Surrogate-model predictions for possibly hypothetical materials (not first-principles results).

When the magnesium gold zinc silicide MgAu4Zn2Si (space group R-3m, rhombohedral) is calculated with ML-r2SCAN, the imaginary part of the interband dielectric function at 0.5 eV is 86.
We ran ML-r2SCAN+rVV10 and r2SCAN on the strontium yttrium aluminum telluride Sr2YAlTe5 (space group Cmc21, orthorhombic) and found that its largest energy harvesting figure of merit e31,f²/ε is 0.43 GPa.
When the Zr-Rh-Zn compound ZrRh4Zn3 (space group P4/mmm, tetragonal) is calculated with ML-r2SCAN, the elastic constant C66 is 62.6 GPa.
When the Ba-Sr-Mg compound Ba2Sr11Mg9 (space group C2/m, monoclinic) is calculated with ML-r2SCAN, the spectral reflectance R(λ) at 550 nm is 58.3 %.